## YZr2In (Fm-3m, No. 225), pair of In_Y and Y_In antisite defects, charge: 0
ML-r2SCAN results
energy required to interchange two atoms on nearby lattice sites: 1.05 eV

## La2Al2Cu2SnS2O6 (P21, No. 4), pair of Cu_La and La_Cu antisite defects, charge: 0
ML-r2SCAN results
energy required to interchange two atoms on nearby lattice sites: 4.32 eV

## In2SiO3 (P-1, No. 2), pair of Si_In and In_Si antisite defects, charge: 0
ML-r2SCAN results
energy required to interchange two atoms on nearby lattice sites: 3.20 eV

## Ti5Sn (P-62m, No. 189), pair of Ti_Sn and Sn_Ti antisite defects, charge: 0
ML-r2SCAN results
energy required to interchange two atoms on nearby lattice sites: 1.07 eV

## MnV3B4 (Pm, No. 6), V–Mn exchange defect, charge: 0
ML-r2SCAN results
energy required to interchange two atoms on nearby lattice sites: 0.13 eV

## ZrSi (zirconium monosilicide) (Pnma, No. 62), pair of Si_Zr and Zr_Si antisite defects, charge: 0
ML-r2SCAN results
energy required to interchange two atoms on nearby lattice sites: 5.86 eV

## MnPo2 (Pa-3, No. 205), pair of Mn_Po and Po_Mn antisite defects, charge: 0
ML-r2SCAN results
energy required to interchange two atoms on nearby lattice sites: 3.39 eV

## CaVBi (P-6, No. 174), Bi–V exchange defect, charge: 0
ML-r2SCAN results
energy required to interchange two atoms on nearby lattice sites: 2.91 eV

## P3YIr8 (R3m, No. 160), pair of P_Y and Y_P antisite defects, charge: 0
ML-r2SCAN results
energy required to interchange two atoms on nearby lattice sites: 2.62 eV

## NbSn (P213), Nb and Sn on each other's sites, charge: 0
ML-r2SCAN results
energy required to interchange two atoms on nearby lattice sites: 2.43 eV

## PrMnGeO5 (P-1, No. 2), pair of Mn_Ge and Ge_Mn antisite defects, charge: 0
ML-r²SCAN+U results
energy required to interchange two atoms on nearby lattice sites: 1.66 eV

## CuBSeS (Cc), Cu and Se on each other's sites, charge: 0
ML-r²SCAN+rVV10 results
energy required to interchange two atoms on nearby lattice sites: 3.34 eV

## IrSbTe4 (P63/mmc, No. 194), pair of Te_Ir and Ir_Te antisite defects, charge: 0
ML-r2SCAN results
energy required to interchange two atoms on nearby lattice sites: 2.55 eV

## LaTiS3 (Pnma), S and La on each other's sites, charge: 0
ML-r2SCAN results
energy required to interchange two atoms on nearby lattice sites: 6.04 eV

## CuHg2GaSe4 (I-4, No. 82), pair of Cu_Hg and Hg_Cu antisite defects, charge: 0
ML-r²SCAN+rVV10 results
energy required to interchange two atoms on nearby lattice sites: 0.17 eV

## Na2IrH5 (Pnma, No. 62), pair of Na_Ir and Ir_Na antisite defects, charge: 0
ML-r2SCAN results
energy required to interchange two atoms on nearby lattice sites: 3.54 eV

## MnGaPt (P4/nmm, No. 129), pair of Ga_Pt and Pt_Ga antisite defects, charge: 0
ML-r2SCAN results
energy required to interchange two atoms on nearby lattice sites: 1.04 eV

## ZnGe2F6 (Pmn21, No. 31), pair of Zn_Ge and Ge_Zn antisite defects, charge: 0
ML-r2SCAN results
energy required to interchange two atoms on nearby lattice sites: 1.07 eV

## ThGe (Pnma), Ge and Th on each other's sites, charge: 0
ML-r2SCAN results
energy required to interchange two atoms on nearby lattice sites: 4.55 eV

## ORh2As2 (I4/mmm, No. 139), pair of As_Rh and Rh_As antisite defects, charge: 0
ML-r2SCAN results
energy required to interchange two atoms on nearby lattice sites: 3.03 eV

## Ag6GeO4(SO4) (I41/amd, No. 141), pair of Ag_Ge and Ge_Ag antisite defects, charge: 0
ML-r2SCAN results
energy required to interchange two atoms on nearby lattice sites: 5.19 eV

## MgRh2B2 (Fddd), Mg and Rh on each other's sites, charge: 0
ML-r2SCAN results
energy required to interchange two atoms on nearby lattice sites: 3.02 eV

## SrBiF5 (Pbcm, No. 57), pair of Bi_Sr and Sr_Bi antisite defects, charge: 0
ML-r2SCAN results
energy required to interchange two atoms on nearby lattice sites: 0.69 eV

## ScAlN2 (P-4m2, No. 115), pair of Al_Sc and Sc_Al antisite defects, charge: 0
ML-r2SCAN results
energy required to interchange two atoms on nearby lattice sites: -0.64 eV